Estimates, from a fitted model

Columns: ML-estimated Debye characteristic temperature [kelvin]; ML-estimated ΔH_f [eV/atom]; ML-estimated melting point T_m [K]; ML-estimated polycrystalline bulk modulus [GPa]; ML-estimated Vickers hardness [gigapascals]
TeIr2 | 216 0.08 1731 105 3.88
Kr0.8F0.2 | 94.8 -0.76 179 6.5 0.61
Au0.47Pd0.53 | 217 -0.09 1495 178 1.40
NbPbSe2 | 162 -0.82 1393 62 1.67
Hf2.7B0.3Ni4Zn4 | 320 -0.46 1415 149 7.7
Cd2Bi2O7 | 332 -1.08 1319 141 6.0
SrAl3.1Ga0.9 | 331 -0.34 1182 60 3.76
Sr0.9Ca0.1Co2As2 | 269 -0.63 1402 65 4.93
Co2Rh | 433 -0.01 1694 211 1.80
BaFe2Ge2 | 279 -0.35 1364 65 4.23
LaCd3B2 | 291 -0.24 1284 85 4.48
Sr2V2Bi2OF2 | 219 -2.10 1459 60 3.38
Sr2CuTe0.74Mo0.26O6 | 405 -2.22 1689 128 7.5
BaAsRh | 217 -0.94 1563 76 3.31
LiZn2Mg | 353 -0.19 811 51 2.11
LiTiCrPbS5 | 290 -1.10 1252 52 2.23
Mn4Sn7Dy4 | 248 -0.52 1402 71 2.97
Rb3Zr20In14 | 251 -0.38 1710 79 4.28
Ca8Ga16Si30 | 392 -0.21 1016 72 6.0
NbAgN2 | 342 -0.48 1685 167 7.6
LiTe | 195 -0.83 870 22.7 0.91
Pr2Ir2Se7 | 236 -1.15 1603 88 3.50
Li0.3Ta0.96V0.04S2 | 265 -1.28 1611 77 4.74
Ta0.58Mn2.42 | 396 -0.09 1750 162 8.4
Nd2(Au2Ge)3 | 181 -0.57 1268 107 2.87
P4132 Se0.06S0.94 | 180 -0.02 343 10.0 0.68
Nb20.4Ge3.9Ru4.95Rh0.75 | 398 -0.34 2154 221 9.7
BaCe2Ir2 | 146 -0.60 1417 58 2.53
Cmcm Y2Ga9Ir3 | 300 -0.65 1475 128 5.8
PrFe0.36Co1.44As2 | 294 -0.79 1486 82 4.97
Rh5SiO2 | 350 -0.87 1623 236 7.6
EuPd2.9Ni0.1B0.48 | 223 -0.67 1482 130 3.88